Output of a DFT surrogate for materials that may not exist (not simulated directly).

When a substitutional selenium impurity at the antimony site (Se(Sb)) in Li3Zn2SbO6 (C2/m) (in the growth that favours it most) is calculated with ML-r2SCAN with HSE06 band edges (remark: further charges may be stable), the formation energy with the Fermi level at midgap is 1.45 eV.
When cobalt at an interstitial site (Co(i)) in Ca2Hf3O8 (C2/m) is calculated with an ML model of the study of a defect (r2SCAN, against HSE06's band edges) (remark: further charges may be stable), the formation energy of the defect with the Fermi level at mid-gap, under growth conditions that favour it is 1.47 eV.